Surrogate-model predictions

Calculations on a beryllium interstitial neighboring a vanadium interstitial in beta-silicon nitride with ML-predicted HSE06 (remark: shallow levels aren't counted) yield a charge-state transition level (+2/+1) referenced to the VBM of 2.43 eV. Calculations on the Lu_Hf-O_i pair in monoclinic HfO2 with ML-estimated HSE06 yield a reaction energy gain for Lu_Hf(-1) + O_i(+2) → Lu_Hf–O_i(+1) of 0.91 eV. Calculations on a complex of Na substituting for Ti and Y at a Ti site in anatase TiO2 with ML-estimated HSE06 (remark: shallow levels aren't counted) yield a thermodynamic 0/-1 level above the valence band of 1.19 eV. With surrogate HSE06, we obtain for the nearest-neighbour pair of Mg occupying one Al site and W occupying one Al site in wurtzite AlN (remark: shallow levels aren't counted) a transition level above valence band (0/-1) of 4.41 eV. With ML-estimated r2SCAN, we obtain for interstitial Ar, q = +2 in GeO2 (rutile) a rate-limiting migration barrier of 0.91 eV. With ML-predicted r2SCAN, we obtain for interstitial Ni in the +2 charge state in SiC [P63mc] (4H) a diffusion barrier of 2.27 eV. With ML-HSE06, we obtain for B substituting for Ga next to a B atom occupying a Ga site in wurtzite GaN [P63mc] (remark: shallow levels aren't counted) a charge transition level (+1/0) below the conduction band minimum of 2.6 eV. With ML-predicted HSE06, we obtain for a nearest-neighbor pair of a N_O substitution and substitutional aluminum on the silicon sublattice in α-quartz SiO2 [P3221] a complex binding energy for total charge +3 of 3.19 eV. With ML-predicted HSE06, we obtain for Be on Zn's site next to interstitial Fe in crystalline InGaZnO4, with Ga and Zn ordered in rows a binding energy for E_F pinned at the valence band's top of 0.38 eV. With ML-hybrid DFT (HSE06), we obtain for Zn on Al's site next to interstitial vanadium (V, which isn't a vacancy) in alpha-Al2O3 [R-3c] a binding energy of the complex (positive means attraction) for (Zn<sub>Al</sub>-vanadium<sub>i</sub>) (q = +1) formed from Zn<sub>Al</sub> (q = -1) + vanadium<sub>i</sub> (q = +2) of 1.28 eV. With ML-predicted HSE, we obtain for a complex of the Cr interstitial and the vanadium interstitial in diamond cubic Si [Fd-3m] (remark: shallow levels aren't counted) a (2+/+) charge transition level above the VBM of 0.28 eV. Calculations on the As_O-Fe_Sc pair in cubic Sc2O3 [Ia-3] with ML-predicted HSE06 yield a reaction energy gain for As_O(+3) + Fe_Sc(0) → As_O–Fe_Sc(+3) of 1.64 eV.